ML-r2SCAN gives non-crystalline 87.6SiO₂-8.1Al₂O₃-4.3TiO₂ (mol%) (remark: a learned potential made the glass) an energy of formation per atom of -2.94 eV/atom. ML-r2SCAN+D3 gives amorphous Ge17Sb5S78 (remark: a learned potential made the glass) an energy of formation per atom of -0.12 eV/atom. ML-r2SCAN+D3 predicts that non-crystalline Ge₅₆S₃₄Te₁₀ (remark: a learned potential made the glass) has an energy of formation per atom of -0.07 eV/atom. ML-r2SCAN predicts that non-crystalline La₀.₄₇Si₀.₃₈Sc₀.₁₅O₁.₀₁N₀.₄₅₄ (remark: a learned potential made the glass) has an energy of formation per atom of -2.79 eV/atom.